Estimates for ideal, clean interfaces

ZnGeAs$_2$ (100) (I$\bar{4}$2d)/Si (100) (Fd$\bar{3}$m) stack by ML-predicted r2SCAN+rVV10 => ideal work of separation (W$_{sep}$) 1.6 J/m²
V (111) (Im$\bar{3}$m)/TbZn (100) (Pm$\bar{3}$m) stack by ML-predicted r2SCAN+rVV10 => ideal work of separation (W$_{sep}$) 3.59 J/m²
TiS$_3$ (001) (P2$_1$/m)/B (11$\bar{2}$0) (R$\bar{3}$m) stack by ML-predicted r2SCAN+rVV10 => ideal work of separation (W$_{sep}$) 2.44 J/m²
Pm-3m NbO(100) on P4/nmm AgLaOS(001) by ML-predicted r2SCAN+rVV10 (remark: this method failed a lab check: work of separation) => ideal work of separation (W$_{sep}$) 2.22 J/m²
SrTl (110) (Pm$\bar{3}$m)/Ag$_2$GeS$_3$ (110) (Cmc2$_1$) stack by ML-predicted r2SCAN+rVV10 (remark: this method failed a lab check: work of separation) => ideal work of separation (W$_{sep}$) 1.54 J/m²
P-3m1 Co2AlSi2(01-11) on Fm-3m SnF3(100) by ML-predicted r2SCAN+rVV10 (remark: this method failed a lab check: work of separation) => ideal work of separation (W$_{sep}$) 0.59 J/m²
I4/mcm Mo2B(211) on Pnma LaAsTe(001) by ML-predicted r2SCAN+rVV10 (remark: this method failed a lab check: work of separation) => ideal work of separation (W$_{sep}$) 2.06 J/m²
Y$_2$C (0001) (R$\bar{3}$m)/Li$_3$Sb (111) (Fm$\bar{3}$m) stack by ML-predicted r2SCAN+rVV10 (remark: this method failed a lab check: work of separation) => ideal work of separation (W$_{sep}$) 0.91 J/m²
TaTe$_4$ (100) (P4/mcc)/Ni$_5$Ge$_3$ (100) (C2) stack by ML-predicted r2SCAN+rVV10 => ideal work of separation (W$_{sep}$) 1.72 J/m²
DyH$_2$ (111) (Fm$\bar{3}$m)/PdSi (111) (Pnma) stack by ML-predicted r2SCAN+rVV10 => ideal work of separation (W$_{sep}$) 2.22 J/m²
Ni(111) on ZnF2(100) (rutile structure) by ML-predicted r2SCAN+rVV10 (remark: this method has passed no lab check, and failed one on pairs that react) => separation work 0.68 J/m²
Pm-3n V3Sb(110) on P63/mmc Ti(0001) by ML-predicted r2SCAN+rVV10 => ideal work of separation (W$_{sep}$) 4.91 J/m²
IrGe$_4$ (0001) (P3$_1$21)/LaRu$_2$ (111) (Fd$\bar{3}$m) stack by ML-predicted r2SCAN+rVV10 => ideal work of separation (W$_{sep}$) 2.86 J/m²
CuPd (110)–CaO (110) (rock salt type) interface by ML-predicted r2SCAN+rVV10 (remark: this method failed a lab check: a work of adhesion's change between two substrates) => separation work 1.67 J/m²
Ta$_2$AlC (0001) (P6$_3$/mmc)/Zr$_5$Al$_3$C (10$\bar{1}$0) (P6$_3$/mcm) stack by ML-predicted r2SCAN+rVV10 => ideal work of separation (W$_{sep}$) 4.41 J/m²
I-42d ZnGeP2(110) on Immm CsS(101) by ML-predicted r2SCAN+rVV10 => ideal work of separation (W$_{sep}$) 0.54 J/m²
P63/mmc Ta2GaC(0001) on R-3m RbLaSe2(0001) by ML-predicted r2SCAN+rVV10 (remark: this method failed a lab check: work of separation) => ideal work of separation (W$_{sep}$) 0.48 J/m²
PtS (112) (P4$_2$/mmc)/MnTe (10$\bar{1}$2) (P6$_3$/mmc) stack by ML-predicted r2SCAN+rVV10 => ideal work of separation (W$_{sep}$) 1.25 J/m²
Ti$_6$O (0001) (P$\bar{3}$1c)/HoTl (111) (Pm$\bar{3}$m) stack by ML-predicted r2SCAN+rVV10 => ideal work of separation (W$_{sep}$) 3.02 J/m²
Ag (111)–Mo-terminated MoB$_2$ (0001) (rhombohedral MoB$_2$ type) interface by ML-predicted r2SCAN+rVV10 (remark: this method has passed no lab check, and failed one on pairs that react) => separation work 3.04 J/m²
Ag (111)–RuB$_2$ (210) (ruthenium diboride type) interface by ML-predicted r2SCAN+rVV10 (remark: this method has passed no lab check, and failed one on pairs that react) => separation work 2.45 J/m²
R-3m CaCN2(01-12) on Cmcm Gd3NbO7(100) by ML-predicted r2SCAN+rVV10 => ideal work of separation (W$_{sep}$) 1.05 J/m²
ScGe$_2$ (010) (Cmcm)/Al (111) (Fm$\bar{3}$m) stack by ML-predicted r2SCAN+rVV10 => ideal work of separation (W$_{sep}$) 1.94 J/m²
LiZnP (110) (F$\bar{4}$3m)/P (010) (Cmce) stack by ML-predicted r2SCAN+rVV10 => ideal work of separation (W$_{sep}$) 0.44 J/m²